Estimated by a model fitted to DFT

With ML-predicted HSE06, we obtain for Ca on Sc's site next to Cl on O's site in bixbyite Sc2O3 (remark: shallow levels aren't counted) a ε(+2/+1) above the valence band maximum of 0.6 eV.

Calculations on the Cu_Hf-V_O pair in monoclinic HfO2 (space group P21/c) with surrogate HSE06 (remark: shallow levels aren't counted) yield a E(0/-1) − E_VBM of 2.49 eV.